compound & symmetry & case & method & remark & result \\
\hline
NaMg(SO4)F & C2/c & - & ML-r2SCAN & - & formation energy per atom -2.45 eV per atom \\
tetragonal Sc$_2$VZn$_5$B$_2$ & P4/mbm & (100) surface & ML-RPBE & - & RPBE adsorption energy of H -0.80 eV \\
tetragonal Ir$_3$Ga$_5$ & P$\bar{4}$n2 & (111) surface & ML-r2SCAN & - & surface energy per unit area 1.59 J/m² \\
monoclinic ordered KGa$_{0.5}$Al$_{0.5}$Se$_2$ & Cm & - & ML-HSE06 & - & predicted E$_g$ 2.70 eV \\
Ccce AuSn4(001) on Pmc21 AlInN2(010) [wurtzite (10-10)] & - & - & ML-r2SCAN+rVV10 & this method failed a lab check & work of interfacial separation 1.71 J/m² \\
triclinic Lu$_3$TaV$_7$BiO$_{24}$ & P1 & - & ML-HSE06 & - & formation energy per atom -2.73 eV per atom \\
trigonal NaAgCo$_2$O$_4$ & P$\bar{3}$m1 & - & ML-r2SCAN & - & modulus of rigidity 75 GPa \\
orthorhombic Ba$_9$Ti$_8$Hg$_3$Ge$_4$O$_{36}$ & Pbam & - & ML-r2SCANh & - & electronic contribution to the dielectric constant 4.70 \\
Zr4CO3 & C2/m & neutral O vacancy, O-rich & ML-r2SCAN & - & formation energy 5.32 eV \\
Zr (10$\bar{1}$0)–MoSSe monolayer (S side down) interface & - & - & ML-r2SCAN+rVV10 with HSE06 band edges & this method failed a lab check & φ$_{Bn}$ 0.90 eV \\
BaZrO3 & Pm-3m & V on Zr's site & ML-HSE06 & further charges may be stable & E(1-/0) - E$_{VBM}$ 2.64 eV \\
InGa3Au2S4 & P-1 & - & ML-r2SCAN & - & r2SCAN electronic dielectric constant 8.4 \\
Ba3La8CuF32 & Cm & (010) surface & ML-r2SCAN+D4 & - & E$_{vac}$ − E$_{VBM}$ 7.09 eV \\
amorphous Mo47B36Al17 oxide & - & - & ML-r2SCAN & a learned potential made the glass & static relative permittivity ε$_r$ 7.36 \\
orthorhombic barium magnesium orthosilicate (BaMgSiO$_4$) & Pnma & (101) surface & ML-r2SCAN & - & E$_{vac}$ − E$_{VBM}$ 4.57 eV \\
BP (110) contacted by Mo$_3$P & - & - & ML-r2SCAN & - & energy per unit interface area 1.76 J/m² \\